Task: estimate the ML-PBEsol+SOC result for Nb$_{5}$Cr$_{6}$B$_{3}$Ir$_{9}$C$_{3}$ in P$\bar{3}$m1, No. 164.
Answer: electrical resistivity at 300 K 79 micro-ohm cm

Task: estimate the ML-r2SCAN+rVV10 result for amorphous Ga63Si19B13Ca5 oxide (remark: a learned potential made the glass).
Answer: density 4.04 g/cc

Task: estimate the ML-r2SCAN meta-GGA result for Ca3Pd6Bi5 in Pmmn.
Answer: electrical resistivity at 300 K 60 micro-ohm cm

Task: estimate the ML-r2SCAN meta-GGA result for MgAlSiH in P3m1, No. 156.
Answer: bulk elastic modulus 64 GPa

Q: What does ML-r2SCAN+rVV10 give for Cs4Ir2Br5Cl5O2 in P1?
A: The electron band mass is 13.7 m_e.

Q: What does ML-r2SCAN meta-GGA give for Gd$_{3}$Sc$_{4}$Ti$_{3}$Au$_{6}$ in P31m, No. 157?
A: The formation energy is -0.59 eV per atom.

Task: estimate the ML-r2SCAN meta-GGA result for the (01-12) surface of PrScO3 in R-3 (remark: 4f levels left out).
Answer: ionization potential (IP) 4.71 eV

Q: What does ML-r2SCAN meta-GGA give for CaSi2 on SiGe(110)?
A: The energy per unit interface area is 0.49 J m-2.

Task: estimate the ML-r2SCAN+rVV10 result for the (0001) surface of Pb2Bi2Te2Se3 in P-3m1.
Answer: ionization potential (IP) 5.60 eV

Task: estimate the ML-r2SCAN meta-GGA result for Ba$_{2}$Ca(PO$_{4}$)$_{2}$ in C2/m, No. 12.
Answer: bulk elastic modulus 73 GPa

Q: What does ML-r2SCAN+rVV10 give for amorphous Hf82Al18 oxynitride with 19% N (remark: a learned potential made the glass)?
A: The density is 8.89 g/cc.

Q: What does ML-r2SCAN with HSE06 band edges give for antisite Ge on the Hf sublattice in HfSnGe$_{2}$O$_{7}$ in C2, No. 5 (remark: further charges may be stable)?
A: The (0/1+) defect level above the top of the valence band is 0.82 eV.